crystal	method	remark	hole barrier height [eV]
cubic LaAlO3(110) contacted by cubic VIr3(110), lattice match 2	ML-r²SCAN+rVV10 with HSE06 band edges	this method failed a lab check	3.43
4H SiC(10-10) contacted by tetragonal Zr2Si(001)	ML-r²SCAN+rVV10 with HSE06 band edges	this method failed a lab check	1.55
R-3m SrSn2As2(0001) on P21/m HfSe3(001)	ML-r²SCAN+rVV10 with HSE06 band edges	this method failed a lab check	0.63
Pnma Ni2Si(100) on I41/amd TbPO4(100)	ML-r²SCAN+rVV10 with HSE06 band edges	this method failed a lab check; 4f levels left out	4.61
trigonal HfSe2(0001) contacted by hexagonal V2AlC(0001)	ML-r²SCAN+rVV10 with HSE06 band edges	this method failed a lab check	0.88
P63/mmc V2AlC(0001) on R-3m Ca2AsI(0001)	ML-r²SCAN+rVV10 with HSE06 band edges	this method failed a lab check	1.10
cubic KCl(100) contacted by cubic Ac(100)	ML-r²SCAN+rVV10 with HSE06 band edges	this method failed a lab check	5.72
cubic LiI(100) contacted by tetragonal MnPt(110)	ML-r²SCAN+rVV10 with HSE06 band edges	this method failed a lab check	2.32
P42/mnm TaO2(110) on I4/mmm Bi2O2Se(103)	ML-r²SCAN+rVV10 with HSE06 band edges	this method failed a lab check	1.55
tetragonal AgGaTe2(110) contacted by cubic Rh(111)	ML-r²SCAN+rVV10 with HSE06 band edges	this method failed a lab check	0.75
trigonal SrMg2N2(10-11) contacted by tetragonal TiAl(101), lattice match 3	ML-r²SCAN+rVV10 with HSE06 band edges	this method failed a lab check	1.78
monoclinic Bi2Ti4O11(100) contacted by tetragonal TiGa3(101)	ML-r²SCAN+rVV10 with HSE06 band edges	this method failed a lab check	3.02
Pnma ZrGe(010) on Fd-3m La2Hf2O7(110)	ML-r²SCAN+rVV10 with HSE06 band edges	this method failed a lab check	4.11
orthorhombic Cu2HgSiSe4(010) contacted by cubic PrB6(111)	ML-r²SCAN+rVV10 with HSE06 band edges	this method failed a lab check; 4f levels left out	1.06
P4/mmm MnGa(110) on I41/a CaMoO4(112)	ML-r²SCAN+rVV10 with HSE06 band edges	this method failed a lab check	4.28
Fm-3m Cu(100) on Pnnm In4Se3(100)	ML-r²SCAN+rVV10 with HSE06 band edges	this method failed a lab check	0.55
cubic MgO(100) contacted by orthorhombic Nb5B6(010), lattice match 2	ML-r²SCAN+rVV10 with HSE06 band edges	this method failed a lab check	4.64
Pnma HfSi(001) on I4/mmm SrO2(001)	ML-r²SCAN+rVV10 with HSE06 band edges	this method failed a lab check	2.10
Fm-3m Ir(100) on Fd-3m ZnRh2O4(100)	ML-r²SCAN+rVV10 with HSE06 band edges	this method failed a lab check	1.33
tetragonal ZrO2(001) contacted by rhombohedral HgIn(10-14)	ML-r²SCAN+rVV10 with HSE06 band edges	this method failed a lab check	4.77
trigonal Mg4Nb2O9(0001) contacted by cubic Rh(111)	ML-r²SCAN+rVV10 with HSE06 band edges	this method failed a lab check	2.88
SiO2(100) (I-42d) contacted by hexagonal V2AlC(0001)	ML-r²SCAN+rVV10 with HSE06 band edges	this method failed a lab check	5.30
orthorhombic CaZrO3(010) contacted by hexagonal ZrTe(10-10)	ML-r²SCAN+rVV10 with HSE06 band edges	this method failed a lab check	2.68
tetragonal AgGaS2(101) contacted by cubic Nb(110)	ML-r²SCAN+rVV10 with HSE06 band edges	this method failed a lab check	1.65
Fm-3m Rh2P(110) on P42/mnm SnO2(110)	ML-r²SCAN+rVV10 with HSE06 band edges	this method failed a lab check	2.87
Pnma Ni2Si(100) on P21/c HfO2(111)	ML-r²SCAN+rVV10 with HSE06 band edges	this method failed a lab check	3.92
hexagonal AlN(11-20) contacted by cubic Ag(111), lattice match 3	ML-r²SCAN+rVV10 with HSE06 band edges	this method failed a lab check	2.75
Fm-3m HoTe(100) on I41/a BaWO4(001)	ML-r²SCAN+rVV10 with HSE06 band edges	this method failed a lab check; 4f levels left out	5.54
P63/mmc Be(0001) on Fm-3m LiF(100)	ML-r²SCAN+rVV10 with HSE06 band edges	this method failed a lab check	4.93
Pm-3m HfRu(111) on P63/mmc MoSe2(0001)	ML-r²SCAN+rVV10 with HSE06 band edges	this method failed a lab check	0.84
hexagonal GaN(10-10) contacted by cubic YZn(100)	ML-r²SCAN+rVV10 with HSE06 band edges	this method failed a lab check	2.21
cubic CdF2(110) contacted by orthorhombic Mo2C(010), lattice match 3	ML-r²SCAN+rVV10 with HSE06 band edges	this method failed a lab check	5.19